## orthorhombic Na2PtO2 (001) grown on monoclinic La2Si2O7 (011)
ML-r2SCAN+rVV10 results
remark: this method failed a lab check
work per unit area to separate the interface into two free surfaces: 1.2 J m-2